A machine-learned model estimated all of the following values to approximate the stated functional; they are not calculations or measurements. Some random noise has been added.

In surrogate HSE06 hybrid DFT, the interstitial binding energy (relative to the existing neutral cluster and a distant neutral interstitial, positive if bound) associated with a vacancy whose nearest neighbours include three Bi in diamond cubic elemental silicon after capturing one Ti atom in an interstitial position is 1.4 eV.
With the surrogate r²SCAN+rVV10 functional, the relaxed work of separation for Pd (111) on Zr-terminated ZrB$_{2}$ (0001) with a sheet density of 1.2e15 Mg atoms per cm² trapped beneath the film (remark: this method has passed no lab check, and failed one on pairs that react) works out to 3.5 J/m2.
Surrogate r2SCAN meta-GGA relaxed separation work (lower of the values for leaving the impurity on the film or on the substrate) for the Ni (111)-on-MgGa$_{2}$O$_{4}$ (001) interface carrying Al at an areal density of 9.4 nm^-2 (remark: not checked against measurements): 1.9 J/m2.
Q: What is the surrogate HSE06 hybrid DFT complex binding energy (> 0 is attractive) for neutral defects for a B interstitial defect paired with Nb on a lattice site in Ge? A: 1.7 eV.
The surrogate HSE06 hybrid DFT number for the interstitial detachment energy (cost of moving the added interstitial far from the cluster, all species neutral) of a vacant site bordered by two Te in substitutional positions in diamond cubic Si (Fd-3m) with an extra Au atom between lattice sites attached is 3.8 eV.
We report the surrogate r2SCAN meta-GGA segregation energy (negative when the best interface site is more stable than a site inside the semiconductor) for the Ca/SiGe (001) interface with B occupying one Si site (remark: an idealized interface) as about -0.24 eV.
As for an iron–nickel defect pair (Fe_i–Ni_i) in quartz-type germanium(IV) oxide, the complex binding energy for neutral defects (energy released on pairing) with surrogate HSE06 hybrid DFT comes out at 1.3 eV.
Modelling the TaGe$_{2}$ (CrSi2 type)/Si (110) heterointerface hosting the Al-on-Si substitution (remark: an idealized interface) with surrogate r2SCAN meta-GGA, one finds that the best-site segregation energy is -1.7 eV.
